Estimates from a network trained on simulations for possibly hypothetical materials (not first-principles results):

* AgFe2Zn9 (space group P4/mmm, No. 123): ML-r²SCAN hyperbolic bandwidth 0.000 eV
* AlSb4Se3Y2 (space group P-4m2, No. 115): ML-r²SCAN hyperbolic bandwidth 0.817 eV
* Cr35Mo18Ta12 (space group R-3m, No. 166): ML-r²SCAN hyperbolic bandwidth 0.000 eV
* ScZn4Ag3 (space group I4/mmm): ML-r²SCAN hyperbolic bandwidth 0.000 eV
* HfBeBC (space group P-3m1): ML-r²SCAN hyperbolic bandwidth 0.003 eV
* BaAl2 (space group Imma): ML-r²SCAN hyperbolic bandwidth 0.000 eV
* In2Mg2Pd3 (space group C2/m, No. 12): ML-r²SCAN hyperbolic bandwidth 0.000 eV
* Nb2Ti4Zn (space group P-1, No. 2): ML-r²SCAN hyperbolic bandwidth 0.000 eV